AtCa$_{7}$CuS$_{21}$Si$_{7}$ (#2); ML-r²SCAN+rVV10; effective hole mass: 7 m_0
AcAlS$_{4}$Sr (#11); ML-r²SCAN+rVV10; effective hole mass: 0.7 m_0
Cl$_{4}$SSeSnZn$_{2}$ (#54); ML-r²SCAN+rVV10; effective hole mass: 1.7 m_0
H$_{16}$N$_{2}$Pt$_{6}$S$_{3}$Tl$_{12}$ (#2); ML-r²SCAN+rVV10; effective hole mass: 1.0 m_0
AsBaO$_{6}$Rh (#149); ML-r²SCAN; effective hole mass: 4 m_0
Li4PdTa2O8 (C2/c); ML-r²SCAN; effective hole mass: 6 m_0
Al$_{20}$Gd$_{11}$O$_{48}$Sb (#22); ML-r²SCAN; effective hole mass: 8 m_0
GeLi$_{2}$O$_{2}$PbS$_{2}$ (#5); ML-r²SCAN; effective hole mass: 1.1 m_0
ClFrO$_{2}$ (#63); ML-r²SCAN; effective hole mass: 2.6 m_0
H$_{18}$N$_{16}$ (#15); ML-r²SCAN+rVV10; effective hole mass: 10 m_0
BCa$_{2}$FO$_{3}$ (#14); ML-r²SCAN; effective hole mass: 5 m_0
Hf3TiP8O16 (Fd-3m); ML-r²SCAN+U; effective hole mass: 4 m_0
BeLi$_{2}$Se$_{4}$Si (#7); ML-r²SCAN, averaged at 300 K, over all directions; ⟨m$_{h}$*⟩: 1.0 m_0
F$_{4}$MoTl (#15); ML-r²SCAN+U; effective hole mass: 5 m_0
LuScO3 (P63/mmc); ML-HSE06 with spin-orbit coupling where it matters, averaged at 300 K, over all directions; avg. m$_{h}$* at the HSE06 level: 1.4 m_0
RbSb$_{2}$Se$_{4}$ (#2); ML-r²SCAN; effective hole mass: 1.0 m_0
O$_{9}$PuRb$_{2}$Si$_{3}$ (#176); ML-r²SCAN; effective hole mass: 10 m_0
GaLi$_{3}$O$_{5}$Si (#33); ML-r²SCAN; effective hole mass: 8 m_0
HfK$_{4}$O$_{4}$ (#2); ML-r²SCAN; effective hole mass: 14 m_0
MgCd2Se3 (Cmc21); ML-r²SCAN+rVV10; effective hole mass: 1.1 m_0
F$_{4}$H$_{2}$Sr (#70); ML-r²SCAN; effective hole mass: 9 m_0
La7FeI12 (R3); ML-r²SCAN+rVV10; effective hole mass: 4 m_0
Y17Bi3HF59 (Pm); ML-r²SCAN; effective hole mass: 10 m_0
LuNO$_{2}$Si (#2); ML-r²SCAN; effective hole mass: 4 m_0
CuF$_{8}$K$_{6}$ (#139); ML-r²SCAN; effective hole mass: 26 m_0
Mg2Mn(CN2)3 (P213); ML-r²SCAN; effective hole mass: 8 m_0
C$_{12}$H$_{14}$Cl$_{2}$Mo$_{2}$O$_{2}$ (#143); ML-r²SCAN+rVV10; effective hole mass: 15 m_0
YIn3O6 (Ia-3); ML-r²SCAN; effective hole mass: 4 m_0
DyInLi$_{2}$O$_{12}$Si$_{4}$ (#134); ML-r²SCAN; effective hole mass: 5 m_0
CsAsS6 (P21/c); ML-r²SCAN+rVV10; effective hole mass: 4 m_0
C$_{20}$H$_{16}$N$_{2}$O (#2); ML-r²SCAN+rVV10; effective hole mass: 9 m_0
Y2Ru2O7 (Fd-3m); ML-r²SCAN; effective hole mass: 2.2 m_0